Machine-learning estimates, not calculations

Compound  Space group  Case  Theory  Binding energy of the complex (Be_B′ + vanadium_i× → (Be_B–vanadium_i)′, > 0 is attractive) [eV]
BN  F-43m  Be on B's site next to interstitial vanadium (V, which isn't a vacancy)  ML-estimated HSE06  0.59